Values estimated by a neural network for known or invented materials:

W(111) contact to single-layer antimonene; ML-r2SCAN+rVV10 with HSE06 band edges (remark: this method failed a lab check); Ec − EF at the interface 1.14 eV
Y(10-10) contact to single-layer h-BN; ML-r2SCAN+rVV10 with HSE06 band edges (remark: this method failed a lab check); Ec − EF at the interface 1.41 eV
monolayer PtSe2 on RuAl(110); ML-r2SCAN+rVV10 with HSE06 band edges (remark: this method failed a lab check); Ec − EF at the interface 1.11 eV
NiSi2(111) contact to single-layer SnSe2; ML-r2SCAN+rVV10 with HSE06 band edges (remark: this method failed a lab check); Ec − EF at the interface 0.02 eV
monolayer TiS3 on Zr(0001); ML-r2SCAN+rVV10 with HSE06 band edges (remark: this method failed a lab check); Ec − EF at the interface -0.02 eV
Cu(111) contact to single-layer PdSe2; ML-r2SCAN+rVV10 with HSE06 band edges (remark: this method failed a lab check); Ec − EF at the interface 0.91 eV
graphite contact to single-layer BiOCl; ML-r2SCAN+rVV10 with HSE06 band edges (remark: this method failed a lab check); Ec − EF at the interface -0.01 eV
1T-TaS2 contact to single-layer WSi2N4; ML-r2SCAN+rVV10 with HSE06 band edges (remark: this method failed a lab check); Ec − EF at the interface 2.18 eV